# Surrogate-model predictions for possibly hypothetical materials

[ML-r2SCAN] BaNi2Ti in P4/mmm: formation enthalpy = -0.11 eV per atom
[ML-r2SCAN+rVV10 with HSE06 band edges] Ti(0001) coating on TiO2(100) (rutile type): electron Schottky barrier = 0.32 eV
[ML-r2SCAN] Sn2In2Mg10LaSr4 in Pmmm: plasma frequency = 2.83 eV
[ML-r2SCAN] (210) Pd2W3Cl surface in P4132: work function φ = 4.39 eV
[ML-r2SCAN+rVV10] hexagonal WC(10-10)/tetragonal CsAgO(110) interface (remark: this method failed a lab check): ideal work of separation = 0.58 J m-2
[ML-r2SCAN with HSE06 band edges] Zr5Ge3/ZnS(110) contact (remark: this method failed a lab check): electron Schottky barrier = 1.04 eV
[ML-r2SCAN with hybrid band edges] ZrxHf1−xO2 (x = 0.7)/Ge insulator-semiconductor interface (remark: a learned potential made the glass; this method failed a lab check): conduction band offset (Zr0.7Hf0.3O2 minus Ge) = 2.25 eV
[ML-r2SCAN] Ag3AuO2 in R-3m: high-frequency dielectric constant = 6.86
[ML-r2SCAN] (011) ReY3C4 surface in Immm: work function φ = 2.57 eV
[ML-HSE06+SOC] Si/Si heterostructure, (001) orientation, at the in-plane lattice constant of Si0.5Ge0.5 (remark: this method failed a lab check): electron barrier from the first layer into the second layer = 0.00 eV
[ML-r2SCAN] Hf2Ni/F-terminated diamond(110) contact: energy per unit interface area = -3.68 J m-2
[ML-r2SCAN with hybrid band edges] amorphous Zr2Nb2O9 on 4H-SiC (remark: a learned potential made the glass; this method failed a lab check): conduction band offset (Zr2Nb2O9 minus 4H-SiC) = -0.13 eV
[ML-r2SCAN+rVV10 with HSE06 band edges] Cu(111) coating on Ca-terminated orthorhombic perovskite-structured CaZrO3(010): electron Schottky barrier = 2.15 eV
[ML-r2SCAN] (001) BaSiC surface in P2: work function φ = 2.32 eV
[ML-r2SCAN+rVV10] amorphous Si47N27H26 (at.%, mass density 2.561 g cm⁻³) (remark: a learned potential made the glass): energy of formation ΔE_f = -0.37 eV per atom
[an ML model of a learned potential] amorphous Si10Sb7Te83: mass density = 5.44 g/cm3
[ML-r2SCAN] HfHBrO in Pmn21 (remark: without LO-TO splitting): highest-frequency Γ mode without LO–TO splitting = 2163 cm⁻¹
[ML-r2SCAN+rVV10] hexagonal LaSeF(0001)/tetragonal YB4(001) interface (remark: this method failed a lab check): ideal work of separation = 1.64 J m-2
[ML-r2SCAN with HSE06's shift] amorphous In54Sb15S31 (remark: a learned potential made the glass; this method failed a lab check): predicted Tauc bandgap E_g = 0.37 eV
[ML-r2SCAN+rVV10] orthorhombic Ni2Ge(100)/antiperovskite Sr3BiN(100) interface, coincidence cell 3 (remark: this method failed a lab check): ideal work of separation = 2.01 J m-2
[ML-r2SCAN] BaW2O4(NO4)2 in Amm2: m_h* = 7.3 m_e
[ML-r2SCAN+rVV10] GeSiSe4 in Pc, (010) surface: IP = 5.94 eV
[ML-r2SCAN] (201) IrNb2 surface in C2/m: surface formation energy = 2.60 J m-2
[ML-r2SCAN] ZnBe3Si2Ge2N8 in P-1: compression modulus = 213 GPa